Estimates from a network trained on simulations for known or invented materials.

ML-r2SCAN+rVV10 gives magnesium metagermanate (11-1) (C2/c) with a molybdenum dioxide (100) (P21/c) overlayer (remark: this method failed a lab check) a work of separation of 1.49 J/m2.

ML-r2SCAN+rVV10 predicts that lithium sulfide (111) (Fm-3m) with a Hf3Te2 (001) (I4/mmm) overlayer (remark: this method failed a lab check) has a work of separation of 0.30 J/m2.

ML-r2SCAN+rVV10 predicts that Pnma NaMgF3(010) on R-3m MgB9N(0001) (remark: this method failed a lab check) has a work of separation of 0.89 J/m2.

ML-r2SCAN+rVV10 gives Pnma NiSi(011) on Fm-3m Pd(111) (remark: this method failed a lab check) a work of separation of 4.12 J/m2.